Neural-network predictions for real and hypothetical materials (not calculations):

* LaNd3Ga12O24 in P-1: ML-r²SCAN (remark: 4f levels left out) estimated band gap 3.70 eV
* ScP in P6_3/mmc: ML-r²SCAN formation energy -1.61 eV per atom
* YCu2ScTe4 in P3m1, interstitial hydrogen: an ML model of the study of a defect (r²SCAN, against HSE06's band edges) (remark: further charges may be stable) defect's formation energy in mid-gap, under the growth that favours it 1.42 eV
* Ti4InAlN2 in P-6m2: ML-r²SCAN estimated band gap 0.00 eV
* CuAu(101) on ThO2(111) (fluorite structure): ML-r²SCAN+rVV10 with HSE06 band edges electron barrier 2.87 eV
* GaTeBr in Pbca, (001) surface: ML-r²SCAN+rVV10 ionization energy 6.69 eV
* Rb3CeNp2S6 in C2/m: ML-r²SCAN+rVV10 formation energy -2.01 eV per atom
* SbPTe3 in R-3: ML-HSE06, on the structure from r²SCAN+rVV10 electronic permittivity in HSE06 21.8